Surrogate-model predictions

Crystal & Space group & System & Method & Remark & Result \\
\hline
alpha-Al2O3 & R-3c & Hf_Al substitution paired with interstitial nickel & surrogate HSE06 & - & E_B (neutral) 1.04 eV \\
diamond cubic Si & Fd-3m & extra Cl atom between lattice sites next to one Mg atom in place of a host Si atom & ML-HSE06 & shallow levels aren't counted & location of ε(0/-1) above the valence band edge 0.52 eV \\
rhombohedral perovskite LaAlO3 & - & C_O-Al_i complex & ML-predicted HSE06 & - & complex binding energy with E_F at the conduction band's bottom 1.46 eV \\
GaP & F-43m & vacancy-mediated Y diffusion, zinc-blende, on Ga's site, paired with a vacancy of Ga, charge -3 & ML-estimated HSE06 & - & rate-limiting migration barrier 2.37 eV \\
wurtzite GaN & - & F_N-Sr_Ga complex & ML-predicted HSE06 & - & charge-conserving binding energy for F_N(+2) + Sr_Ga(-1) → F_N–Sr_Ga(+1) 1.99 eV \\
3C-SiC & F-43m & nearest-neighbor pair of Cl in place of one C atom and Be substituting for Si & ML-HSE06 & shallow levels aren't counted & location of ε(+1/-1) above the valence band edge 2.22 eV \\
monoclinic HfO2 & P21/c & complex of substitutional Be on the Hf site and Nb on the Hf sublattice at nearest-neighbour separation & surrogate HSE06 & shallow levels aren't counted & +2/+1 charge-state transition energy above the VBM 0.51 eV \\
monoclinic ZrO2 & P21/c & extra Co atom between lattice sites and the Sc_Zr substitutional defect on neighbouring sites & ML-HSE06 & - & binding energy (positive if they attract) (Sc_Zr(-1) + Co_i(+3) → Sc_Zr–Co_i(+2)) 1.08 eV \\
α-quartz SiO2 & - & Ga on Si's site next to interstitial Fe & ML-estimated HSE06 & - & binding energy of the complex formed via Ga_Si(-1) + Fe_i(0) → Ga_Si–Fe_i(-1) 0.29 eV \\
α-quartz GeO2 & P3121 & complex of a single N atom replacing O and a single S atom replacing O at nearest-neighbour separation & ML-HSE06 & shallow levels aren't counted & (+1/0) level measured from the valence band maximum 3.05 eV \\
MgO & Fm-3m & Ge migration by the vacancy mechanism, rock-salt, on Mg's site, paired with a vacancy of Mg, charge 0 & ML-HSE06 & - & migration energy 2.59 eV \\
NiSi2 & Fm-3m & Ga_Si-V_Si pair, fluorite-type & ML-predicted r2SCAN & - & long-range migration barrier 1.67 eV \\
cubic Y2O3 & Ia-3 & Ba occupying one Y site immediately neighbouring a vacant Y site & surrogate HSE06 & shallow levels aren't counted & -3/-4 thermodynamic level below the CBM 3.41 eV \\
zinc-blende SiGe & - & P-on-Si substitution and Co on the Si sublattice on neighbouring sites, an ordered alloy & surrogate HSE06 & - & binding energy (positive if they attract) (Fermi level at the valence band's top) 0.07 eV \\
HfSiO4 & I41/amd & C substituting for O immediately neighbouring one La atom in place of a host Hf atom & surrogate HSE06 & - & binding energy for all-neutral constituents 3.2 eV \\
germanium & - & Sb replacing a Ge atom beside C at a Ge site & ML-HSE06 & shallow levels aren't counted & +1/0 transition level relative to the CBM (downward) 0.11 eV \\